Estimates, from a fitted model

Columns: ML-estimated Debye temperature [kelvins]; ML-estimated Vickers hardness H_V [GPa]; ML-estimated volume per atom [Å³]; ML-estimated thermal conductivity [W/(m K)]
Sr2CuTe0.08Mo0.92O6: 378 7.5 12.35 2.23
Mn2.66Rh5Si1.8Ge0.2: 360 7.4 13.47 17.3
TaCoAs2: 330 7.2 15.42 9.8
Eu2In5As5: 224 3.26 27.2 2.63
Ag2CuI4: 105 0.60 33.1 0.310
HfRuSi: 385 11.3 15.53 16.6
Ta2Nb3.4Ge0.6: 294 7.8 17.78 10.5
YV2Si20: 588 8.9 16.62 7.3